Surrogate-model predictions

When Nb on the Si site paired with a Si vacancy in charge state 0 in SiC (3C) is calculated with ML-estimated HSE06, the migration barrier is 5.48 eV. We ran ML-estimated r2SCAN on B_Ti with a neighbouring V_Ti in TiSi2 in Fddd (C54) and found that its migration barrier is 3.29 eV.